Surrogate-model predictions

Within ML-predicted HSE06, a complex of Nb substituting for Mo and an extra, interstitial Fe atom in bulk 2H-MoS2 is found to have a binding energy evaluated at the valence band's top of 0.98 eV.

Within ML-predicted hybrid DFT (HSE06), a complex of Mg substituting for Ga and an interstitial vanadium atom in GaN is found to have a pair binding energy for Mg_Ga′ + vanadium_i^•• ⇌ (Mg_Ga-vanadium_i)^• (isolated defects minus complex) of 1.36 eV.